Estimated by a model fitted to DFT

| compound | functional | remark | W_sep [J m⁻²] |
|---|---|---|---|
| Zn (0001)/InTaO4 (−111) | ML-estimated r²SCAN+rVV10 | this method failed a lab check: a work of adhesion's change between two substrates | 0.74 |
| Ibam SiSe2 (010) covered by Imm2 Cu2SnTe3 (010) | ML-estimated r²SCAN+rVV10 | this method failed a lab check: work of separation | 0.19 |
| Fe (110)/NaTaO3 (010) | ML-estimated r²SCAN+rVV10 | this method failed a lab check: a work of adhesion's change between two substrates | 0.72 |
| P4/nmm LaCuOSe (101) covered by Fm-3m Pd (110) | ML-estimated r²SCAN+rVV10 | this method failed a lab check: work of separation | 1.88 |
| R-3c LaAlO3 (01-12) covered by Pa-3 RuS2 (100) | ML-estimated r²SCAN+rVV10 | - | 0.69 |
| Fm-3m ScS (100) covered by Fm-3m Ni (100) | ML-estimated r²SCAN+rVV10 | - | 2.43 |
| Pt(001) on Ti-ended Ti3AlC2(0001) (312 MAX structure) | ML-estimated r²SCAN+rVV10 | this method has passed no lab check, and failed one on pairs that react | 6.69 |
| Cmc21 ZrGeTe4 (010) covered by P-3m1 Ta2C (01-11) | ML-estimated r²SCAN+rVV10 | this method failed a lab check: work of separation | 1.35 |